README: all listed values are machine-learned estimates of what the stated method would give and should not be cited as calculations or measurements. Some random noise has been added.

The entry for germanium-site vanadium next to a missing silicon atom in zinc blende SiGe (No. 216, ordered alloy) records the estimated DFT-HSE06 complex binding energy (positive means attraction) for neutral pair from neutral constituents as about 2.4 eV.
Estimated Eb (energy released on pairing) for neutral defects for Bi on O's site next to interstitial O in cubic Sc2O3 (Ia-3) (estimated DFT-HSE06): about 3.07 eV.
Entry for the In(101)/TiO2-terminated SrTiO3(001) stack with oxygen impurities at 1.2e15 cm⁻² between the layers (remark: this method failed a lab check: a work of adhesion's change between two substrates): estimated r²SCAN+rVV10 relaxed separation work = about 1.7 J/m2.
If you need the relaxed work of separation for Au(111) in contact with zinc blende-type SiC(110) across an interface containing chlorine impurities at 5.3e14 cm⁻² (remark: this method failed its lab check), estimated r²SCAN+rVV10 gives 0.4 J/m2.
In this work, the binding energy E_b (neutral defects, energy cost of separating the pair) for interstitial Na next to interstitial Ta in diamond cubic Si (Fd-3m) at the estimated DFT-HSE06 level is 1.1 eV.
The estimated DFT-HSE06 number for the pair binding energy (energy cost of separating the pair) for neutral pair from neutral constituents of substitutional Co neighboring substitutional Mn (Co_Si–Mn_Si) in elemental silicon-I is about 1.65 eV.
For a substitutional Cr dopant paired with a substitutional Be dopant in diamond cubic silicon, the pairing energy for neutral defects (positive if bound) at the estimated DFT-HSE06 level of theory is 0.9 eV.
Estimated DFT-HSE06 puts the binding energy (positive if they attract) (between neutral defects) for a Sb atom occupying an O lattice site paired with a Ta atom occupying a Sn lattice site (Sb_O–Ta_Sn) in rutile tin(IV) oxide at about 0.1 eV.
Checked the estimated DFT-HSE06 binding energy of the complex (neutral pair from neutral constituents, isolated defects minus complex) for the (Cr(Si) + Ta(Si)) complex in diamond cubic Si (Fd-3m) and got about 3.04 eV.
